hexagonal ScNi₂ (P6₃/mmc, hexagonal)
functional: ML-DFT-r2SCAN
states at Fermi level: 0.67 per eV per atom